monoclinic ordered Be2Al0.5Ga0.5PN4 in No. 4
functional: ML-DFT-r2SCAN
rigidity modulus: 165 GPa

Zn3TeS2 in Cc, Ni on Zn's site
functional: ML-r²SCAN with HSE06 band edges
remark: further charges may be stable
(+/0) level relative to the valence band maximum: 0.2 eV

cubic Al26BAs27 in No. 216, (110) surface
functional: ML-DFT-r2SCAN
ionization energy: 5.6 eV

fcc Pd, single silicon impurity atom
functional: ML-DFT-r2SCAN
enthalpy of solution from the pure element: -1.8 eV

LiHoS2 in P-421m
functional: ML-r²SCAN+rVV10
lattice contribution to the thermal conductivity at 300 K (directional average, single isotope per element, r2SCAN + BTE): 4 W/m·K

tetragonal CaCu4Sn4Ge2S11 in No. 111, calcium vacancy migration, ion charge: 2, path: the easiest
functional: ML-r²SCAN+rVV10 on a learned potential's paths
E_mig: 1.2 eV

Ra3Sc2WO9 in P-3m1, at 300 K
functional: ML-DFT-r2SCAN
phonon thermal conductivity of the isotopically pure crystal: 5 W/m·K

amorphous SiAsSbS (atomic ratio Si:As:Sb:S = 36:3:22:39)
functional: ML-DFT-HSE06
remark: a learned potential made the glass
estimated band gap excluding tail states: 2.0 eV

amorphous Ga34Si25Te41
functional: an ML model of a learned potential
density ρ: 4.7 g/cm³

tetragonal Sr5Ti6Nb5Bi3O34 in No. 119
functional: ML-DFT-r2SCAN
effective mass (holes): 2.7 mₑ

MoIr3/CdS(10-10) Schottky contact
functional: ML-r²SCAN with HSE06 band edges
remark: this method failed a lab check
electron injection barrier: 0.2 eV

Imm2 Cu2SnTe3(010) on Pm-3m VTc(100)
functional: ML-r²SCAN+rVV10
remark: this method failed a lab check
work of interfacial separation: 2.8 J m-2

rhombohedral Ra2LaBiO6 in No. 148
functional: ML-DFT-HSE06
estimated VBM–CBM gap: 3.6 eV

monoclinic RbNaPbO3 in No. 15
functional: ML-DFT-r2SCAN
estimated VBM–CBM gap: 1.6 eV

hexagonal MgNiHfO4 in No. 186
functional: ML-r²SCAN+rVV10
E_form: -2.8 eV/atom

AgPd in Pnma, (001) surface
functional: ML-DFT-r2SCAN
surface formation energy: 1.3 J m-2

amorphous PbSe (atomic ratio Pb:Se = 17:83)
functional: ML-DFT-HSE06
remark: a learned potential made the glass
estimated band gap excluding tail states: 1.6 eV

amorphous Y2O3 on InGaSb2
functional: ML-r²SCAN with hybrid band edges
remark: a learned potential made the glass; this method failed a lab check
conduction band lineup (Y2O3 measured from InGaSb2): 2.6 eV

RuVO5 in C2/c, (10-1) surface, from the bulk band edges
functional: ML-DFT-HSE06
ionization energy: 8.6 eV

GaSbO3 in Pcca
functional: ML-r²SCAN+rVV10
rigidity modulus: 45 GPa

KTaO3/PbSnO3 heterostructure (substrate: BiInO3(001))
functional: an ML model of a dielectric-dependent hybrid + SOC
remark: this method failed a lab check
conduction band lineup (PbSnO3 measured from KTaO3): -0.1 eV

amorphous ZrO2 with a CdPb metal gate, with 7 interfacial O atoms per nm²
functional: ML-DFT-r2SCAN
remark: a learned potential made the glass; this method failed a lab check
effective gate work function φ_m,eff: 4.8 eV

LaGaO3/K0.5Na0.5Ta0.5Sb0.5O3 on CaZrO3(001)
functional: an ML model of a dielectric-dependent hybrid + SOC
remark: this method failed a lab check
conduction band lineup (K0.5Na0.5Ta0.5Sb0.5O3 measured from LaGaO3): -0.9 eV

monoclinic Sc3OsC4 in No. 12
functional: ML-DFT-r2SCAN
electron-phonon resistivity at 300 K: 51 uOhm cm